Estimated by a model fitted to DFT

β-Si3N4, substitutional Sn on the Si site immediately neighbouring substitutional Mg on the Si site
functional: ML-HSE06
binding energy associated with Mg_Si(-2) + Sn_Si(0) → Mg_Si–Sn_Si(-2): -0.11 eV

rhombohedral LaAlO3, substitutional zinc on the lanthanum sublattice beside a copper atom occupying a lanthanum site
functional: ML-predicted HSE06
binding energy (positive if they attract) (Fermi level at the conduction band's bottom): -0.31 eV

alpha-Al2O3 (R-3c), one P atom in place of a host Al atom next to O at an interstitial site
functional: ML-predicted HSE06
complex binding energy for total charge -2: 1.5 eV

fluorite CaF2, one Si atom in place of a host Ca atom directly beside Lu occupying one Ca site
functional: ML-estimated HSE06
binding energy evaluated at the conduction band's bottom: 1.14 eV

monoclinic ZrO2, first-neighbour pair formed by interstitial H and the Ag-on-Zr substitution
functional: ML-predicted HSE06
association energy for Ag_Zr(-3) + H_i(+1) → Ag_Zr–H_i(-2): 1.29 eV

anatase TiO2 (I41/amd), W occupying one Ti site directly beside F at an interstitial site
functional: estimated HSE06
energy gain upon W_Ti(+2) + F_i(-1) → W_Ti–F_i(+1): 0.2 eV

α-GaN, complex of one F atom in an interstitial position and Na occupying one Ga site at nearest-neighbour separation
functional: estimated HSE06
binding energy when E_F lies at mid-gap: 0.27 eV

zinc-blende ZnSe, interstitial F immediately neighbouring one Al atom in place of a host Zn atom
functional: estimated HSE06
binding energy for E_F pinned at the valence band's top: 0.26 eV

HfO2 (Pca21), Ni_i defect immediately neighbouring one Si atom in place of a host Hf atom
functional: surrogate HSE06
pair binding energy (Si_Hf(-2) + Ni_i(-1) → Si_Hf–Ni_i(-3)): 1.1 eV

zircon-type ZrSiO4, Nb replacing a Zr atom next to a Zr atom at an interstitial site
functional: surrogate HSE06
binding energy of the complex formed via Nb_Zr(-1) + Zr_i(0) → Nb_Zr–Zr_i(-1): 1.73 eV

3C-SiC (F-43m), B on Si's site next to Sn on Si's site
functional: estimated HSE06
pair binding energy at total charge -1: 0.14 eV

bixbyite Y2O3, substitutional Sr on the Y site with Ca occupying one Y site as its nearest neighbour
functional: ML-HSE06
fixed-charge binding energy for Ca_Y(-1) + Sr_Y(-1) → Ca_Y–Sr_Y(-2): -0.21 eV

InGaZnO4 (P2/m), complex of a single Ga vacancy and substitutional P on the Zn site at nearest-neighbour separation, an ordered alloy
functional: ML-estimated HSE06
fixed-charge binding energy for P_Zn(+3) + v_Ga(0) → P_Zn–v_Ga(+3): 0.49 eV

hafnon, HfSiO4, Y-on-Si substitution directly beside Lu substituting for Si
functional: ML-estimated HSE06
binding energy of the +1 complex: 0.57 eV

beta-Ga2O3 (C2/m), complex of N at an O site and interstitial Cu
functional: ML-HSE06
charge-conserving binding energy for N_O(0) + Cu_i(+2) → N_O–Cu_i(+2): 0.29 eV

c-BAs, Be substituting for B paired with a Cl atom occupying an As site
functional: surrogate HSE06
energy lowering upon pairing, Be_B(-1) + Cl_As(+2) → Be_B–Cl_As(+1): 1.77 eV

zinc-blende ZnTe, substitutional As on the Zn site with a single P atom replacing Te as its nearest neighbour
functional: ML-estimated HSE06
complex binding energy, As_Zn(+1) + P_Te(-1) → As_Zn–P_Te(0): 0.75 eV

orthorhombic Si2N2O, S substituting for O next to Si at an O site
functional: ML-predicted HSE06
charge-conserving binding energy for S_O(0) + Si_O(-1) → S_O–Si_O(-1): 0.46 eV

HfZrO4 (Pc), I_O-Sc_Zr pair, an ordered alloy
functional: ML-predicted HSE06
binding energy for I_O(-1) + Sc_Zr(-1) → I_O–Sc_Zr(-2): 0.31 eV

cubic ZnS, substitutional Ga on the Zn sublattice beside Cl on the S site
functional: ML-HSE06
complex binding energy, Cl_S(+1) + Ga_Zn(-1) → Cl_S–Ga_Zn(0): 1.02 eV

rock-salt MgO, complex of a single Zr atom replacing Mg and the Sc-on-Mg substitution at nearest-neighbour separation
functional: ML-HSE06
pair binding energy at total charge +2: -0.33 eV

C (Fd-3m), chlorine replacing a carbon atom paired with oxygen at a carbon site
functional: ML-HSE06
binding energy with the Fermi level at mid-gap: 6.03 eV

diamond-cubic Ge (Fd-3m), C on Ge's site next to Zn on Ge's site
functional: ML-HSE06
neutral-state association energy: 0.4 eV

A-La2O3, cadmium at a lanthanum site paired with an extra, interstitial potassium atom
functional: estimated HSE06
binding energy for Cd_La(-3) + K_i(+1) → Cd_La–K_i(-2): 1.09 eV

rutile SnO2, F_O-Mg_Sn complex
functional: surrogate HSE06
binding energy (positive if they attract) (F_O(+1) + Mg_Sn(-2) → F_O–Mg_Sn(-1)): 1.47 eV

wurtzite AlN (P63mc), complex of the Cr interstitial and the Zn-on-Al substitution at nearest-neighbour separation
functional: ML-HSE06
binding energy for Zn_Al(0) + Cr_i(+2) → Zn_Al–Cr_i(+2): 1.74 eV

wurtzite ZnO (P63mc), substitutional Si on the O site adjacent to the Mn interstitial
functional: surrogate HSE06
binding energy (attraction positive) for Si_O(0) + Mn_i(+1) → Si_O–Mn_i(+1): 1.01 eV

zinc-blende InP, K_i-Na_i pair
functional: ML-estimated HSE06
pair binding energy (K_i(+1) + Na_i(+1) → K_i–Na_i(+2)): -0.27 eV

tetragonal SrTiO3, Fe-on-Ti substitution as a nearest neighbour of one Li atom in an interstitial position
functional: ML-predicted HSE06
binding energy of the pair in charge state +1: 0.15 eV

Si-I, Na interstitial and the O_i defect on neighbouring sites
functional: ML-estimated HSE06
equilibrium binding energy at the valence band's top: 0.35 eV

rutile GeO2 (P42/mnm), interstitial H next to one Mo atom in place of a host Ge atom
functional: ML-predicted HSE06
binding energy of the pair in charge state +3: -0.61 eV

quartz (silica) (P3$_2$21, #154), pair made of an interstitial vanadium atom and a substitutional Nb impurity at the Si site
functional: ML-HSE
binding energy (positive if they attract) (Nb_Si(+1) + vanadium_i(+2) → Nb_Si–vanadium_i(+3)): -1.36 eV